ML-DFT (r2SCAN) predicts that MgSc11In2GaAg (space group I4/m) has an average elastic wave velocity vm of 3.24 km/s.
ML-DFT (r2SCAN) gives EuRu2As2 (space group I4/mmm) an average elastic wave velocity vm of 2.62 km/s.
ML-DFT (r2SCAN) gives AgYbO2 (space group Pnma) an average elastic wave velocity vm of 2.34 km/s.
ML-DFT (r2SCAN) gives ScInB (space group P-3m1) an average elastic wave velocity vm of 3.60 km/s.
ML-DFT (r2SCAN) predicts that Sr6AlGa4Sn4 (space group P4/mmm) has an average elastic wave velocity vm of 2.50 km/s.
ML-DFT (r2SCAN) predicts that Mg2GeIn (space group P6_3/mmc) has an average elastic wave velocity vm of 2.33 km/s.
ML-DFT (r2SCAN) predicts that ZrPd2Ag6 (space group C2/m) has an average elastic wave velocity vm of 2.20 km/s.
ML-DFT (r2SCAN) gives PrCo2As2 (space group P-3m1) an average elastic wave velocity vm of 3.08 km/s.
ML-DFT (r2SCAN) gives Hf5Ge3Si (space group P63/mcm) an average elastic wave velocity vm of 3.20 km/s.
ML-DFT (r2SCAN) gives Y3Ga2Si4 (space group P6_3/mmc) an average elastic wave velocity vm of 3.46 km/s.
ML-DFT (r2SCAN) predicts that Mn3GeO (space group I4/mcm) has an average elastic wave velocity vm of 2.83 km/s.
ML-r2SCAN+rVV10 gives Rb2IrP2S6 (space group P2_1/c) an average elastic wave velocity vm of 1.93 km/s.
ML-DFT (r2SCAN) gives Rh4Pd2Ba2B (space group I4/mmm) an average elastic wave velocity vm of 2.36 km/s.
ML-DFT (r2SCAN) gives CsRbYb2O4 (space group P-1) an average elastic wave velocity vm of 2.61 km/s.
ML-DFT (r2SCAN) predicts that ordered BeTe0.5Se0.5 (space group P6_1) has an average elastic wave velocity vm of 3.54 km/s.
ML-DFT (r2SCAN) predicts that ScPt5Al2 (space group I4/mmm) has an average elastic wave velocity vm of 2.76 km/s.
ML-DFT (r2SCAN) predicts that Cr5Ni5Te8MoSe (space group P4/mmm) has an average elastic wave velocity vm of 2.25 km/s.
ML-DFT (r2SCAN) gives Mg5W4Al (space group P4/mmm) an average elastic wave velocity vm of 3.01 km/s.
ML-DFT (r2SCAN) predicts that EuRhIr4 (space group Pbam) has an average elastic wave velocity vm of 2.70 km/s.
ML-DFT (r2SCAN) predicts that KBa4NaHfAgO12 (space group P-1) has an average elastic wave velocity vm of 2.72 km/s.
ML-DFT (r2SCAN) predicts that Ge6Re2ON3 (space group P2/m) has an average elastic wave velocity vm of 3.35 km/s.
ML-r2SCAN+rVV10 predicts that B15H14ClNO4 (space group P1) has an average elastic wave velocity vm of 2.14 km/s.
ML-DFT (r2SCAN) predicts that Cu3Ga4 (space group C2/m) has an average elastic wave velocity vm of 2.50 km/s.
ML-DFT (r2SCAN) gives Sr2Y9InSi3Ge7 (space group P2_1/m) an average elastic wave velocity vm of 3.29 km/s.
ML-DFT (r2SCAN) gives NaCr5Se8 (space group P4/nnc) an average elastic wave velocity vm of 2.47 km/s.
ML-r2SCAN+U gives YMnS2O8 (space group P1) an average elastic wave velocity vm of 3.40 km/s.
ML-r2SCAN+rVV10 gives Ba5Sr5Ta12O40 (space group P2_1) an average elastic wave velocity vm of 3.23 km/s.
ML-DFT (r2SCAN) predicts that La5Ge3H (space group I4/mcm) has an average elastic wave velocity vm of 2.42 km/s.
ML-r2SCAN+rVV10 predicts that Hf3Tl3Cu5S10 (space group Pc) has an average elastic wave velocity vm of 2.08 km/s.
ML-DFT (r2SCAN) gives copper pyroarsenate (space group C2/c) an average elastic wave velocity vm of 3.09 km/s.
ML-DFT (r2SCAN) gives La6FePt2S14 (space group P3) an average elastic wave velocity vm of 2.47 km/s.
ML-r2SCAN+rVV10 predicts that Cs8Sr7SnCl24 (space group C2) has an average elastic wave velocity vm of 1.93 km/s.